Estimates, from a fitted model

Columns: ML-estimated bulk modulus [GPa]; ML-estimated Young modulus [GPa]; ML-estimated thermal conductivity λ [W/(m K)]; ML-estimated volume per atom [Å³ per atom]; ML-estimated Debye temperature [K]
CsF3ISb, 14 18.4 0.55 26.6 130
InTi2 intermetallic, 110 144 8.6 18.37 360
Ir3B, 340 308 17.3 12.28 290
SnSe0.4S0.6, 37 49.5 1.08 25.3 210
As7W3, 170 230 8.8 17.04 380
La1.9Pr0.1Sn2O7 (lanthanum praseodymium tin oxide), 190 219 3.51 13.78 490
InMo3N0.95O0.05, 230 269 18.0 14.16 380
Cr3Cu, 170 216 9.9 12.23 460
H0.16Tc1.84, 300 322 29.8 13.46 440
HfN1.08Ge0.12 (Fm-3m), 260 380 23.8 11.64 440
Dy2BaFe2O7 (dysprosium barium iron oxide), 150 185 3.56 12.98 430
CsAl0.25Ga0.75Cl4 (cesium aluminum gallium chloride), 11 12.7 0.61 32.4 140
EuCa3Cu20 intermetallic, 90 96 79 15.34 300
CaP4O11, 50 68 2.23 13.47 450
BaMnO2 (barium manganese oxide), 80 88 2.36 16.63 310
Sr3P0.02Ti0.98FeO6.76, 140 177 2.07 13.12 470
ScIr3 intermetallic, 250 316 37.9 15.01 320
Nb2Ni intermetallic, 200 198 12.9 15.61 360
Cs2SBr6, 13 17.8 0.56 33.8 120
Ga2GeZnO6, 140 165 5.2 11.08 490
InMoHSiO7, 59 86 2.45 12.69 380
CsEuFe4Sb4, 39 61 1.68 24.5 210
FeRh2O4 (iron rhodium oxide), 190 138 7.6 11.14 390
MnCu6O8 (manganese copper oxide), 140 105 3.27 11.25 380